* cubic HoN (100)/monoclinic MoO$_2$ (10$\bar{1}$) junction: ML-r2SCAN+rVV10 (remark: this method failed a lab check) separation work 1.01 J/m2
* trigonal Ho$_2$O$_2$Se (0001)/cubic TiCoSb (110) junction: ML-r2SCAN+rVV10 (remark: this method failed a lab check) separation work 1.47 J/m2
* cubic YNiBi (110)/rhombohedral KDyS$_2$ (10$\bar{1}$4) junction: ML-r2SCAN+rVV10 (remark: this method failed a lab check) separation work 0.79 J/m2
* I-42m Cu2CdSnTe4(101) on P63mc ZnO(11-20): ML-r2SCAN+rVV10 (remark: this method failed a lab check) separation work 0.69 J/m2
* cubic HfC (100)/cubic CdSe (110) junction, coincidence cell 2: ML-r2SCAN+rVV10 (remark: this method failed a lab check) separation work 0.67 J/m2
* rhombohedral KLaO$_2$ (10$\bar{1}$4)/rhombohedral Sb$_2$Te$_2$Se (0001) junction, coincidence cell 2: ML-r2SCAN+rVV10 (remark: this method failed a lab check) separation work 0.31 J/m2
* P-4m2 AlInP2(100) [zincblende (110)] on I41/a CaMoO4(101): ML-r2SCAN+rVV10 (remark: this method failed a lab check) separation work 0.71 J/m2
* hexagonal Os (10$\bar{1}$0)/tetragonal Ca$_4$Bi$_2$O (001) junction: ML-r2SCAN+rVV10 (remark: this method failed a lab check) separation work 2.09 J/m2